Q: What does ML-DFT (r2SCAN) give for the (0 0 1) face of Tc (technetium) in Pnnm, #58?
A: The E_surf is 2.66 J m⁻².

Task: estimate the ML-r2SCAN+rVV10 result for Y3GaS6 in Cmc21 (at 300 K).
Answer: lattice thermal conductivity κ_pure of isotopically pure material 3.7 W m-1 K-1